Machine-learning estimates, not calculations

GaAs [F-43m], F migration by the vacancy mechanism, zinc-blende, on As's site, paired with a vacancy of As, charge -1
functional: ML-estimated DFT-HSE06
migration barrier: 2.58 eV

bixbyite scandium sesquioxide [Ia-3, cubic], platinum diffusing interstitially, 4+ charge state
functional: estimated DFT-r2SCAN
migration barrier: 2.17 eV

wurtzite beryllium monoxide [P63mc, hexagonal], vacancy-assisted diffusion of substitutional rhenium on beryllium sites, 1+ charge state
functional: estimated DFT-r2SCAN
migration barrier: 3.07 eV

bulk 2H-tungsten(IV) sulfide [P63/mmc, hexagonal], beryllium diffusing interstitially, 2+ charge state
functional: ML-DFT-r2SCAN
migration barrier: 0.73 eV

zinc-blende gallium(III) antimonide [F-43m, cubic], zirconium diffusing interstitially, 2+ charge state
functional: surrogate DFT-HSE06
migration barrier: 1.68 eV

zinc-blende ZnTe [F-43m, cubic], iron diffusing interstitially, 1+ charge state
functional: ML-DFT-r2SCAN
migration barrier: 0.44 eV

CoSi2 [Fm-3m], Ni migration by the vacancy mechanism, fluorite-type, on Co's site, paired with a vacancy of Co
functional: ML-DFT-r2SCAN
migration barrier: 2.57 eV

tetragonal zirconium(IV) oxide [P42/nmc, tetragonal], cobalt diffusing interstitially, neutral charge state
functional: ML-DFT-HSE06
migration barrier: 1.44 eV